Estimates, from a fitted model

# ML-estimated mean atomic volume [Å³]; ML-estimated modulus of compression [gigapascals]; ML-estimated formation enthalpy [eV/atom]; ML-estimated room-temperature thermal conductivity [W m⁻¹ K⁻¹]; ML-estimated Debye temperature [K]
AgSc(GeO$_3$)$_2$: 12.9 110 -2.18 2.72 407
BiHSO$_5$: 12.0 54 -1.39 1.37 314
Sb$_2$H$_{18}$C$_6$FN (P2$_1$/c): 10.7 9 -0.15 1.87 236
V$_2$NaAs$_7$: 19.1 65 -0.33 2.75 289
Sr$_2$AlCs$_2$: 60 7.6 -0.07 3.43 95.9
Ca$_5$In$_3$ (I4/mcm): 33 32 -0.45 6.3 224
CuH$_6$C$_3$N$_2$I$_4$O: 18.1 11 -0.20 1.45 162
Cr$_6$B$_5$O$_{15}$F$_3$: 9.6 150 -2.58 7.7 656
KCaZn$_2$F$_7$: 13.6 60 -3.15 1.90 370
CuH6C3O3W: 10.6 21 -0.50 2.21 270
K$_8$CoC$_2$H$_6$O$_3$: 19.4 20 -0.75 1.09 254
EuB5AuO10: 10.5 130 -2.54 6.2 484
CrH$_{17}$N$_4$Br$_2$O$_3$ (P2$_1$/c): 10.0 19 -0.71 1.51 328
Tb$_2$B$_5$In$_{14}$: 20 72 -0.14 23.7 223
W$_4$PS$_{14}$: 25 21 -0.44 3.66 191
CdCuH8Br4O4: 14.2 21 -0.94 1.57 221
Cl$_4$InMnP$_2$: 25 20 -1.00 1.63 194
Ce$_2$NiIrO$_6$: 12.1 180 -2.48 3.35 353
Cs$_2$Cd$_{0.64}$Hg$_{5.36}$S$_7$: 28 37 -0.57 0.462 150
SnHg$_6$P$_4$Br$_6$: 27 28 -0.42 0.55 137
Ge$_2$H$_8$S$_2$I$_3$BrN$_4$: 18.6 14 -0.33 1.26 180
Sb$_{14}$PdCl$_{16}$: 30 20 -0.63 0.68 156
CdBi$_2$: 30 38 0.00 8.2 114
Ag$_2$ClF·H$_2$O: 13.9 35 -0.93 0.65 165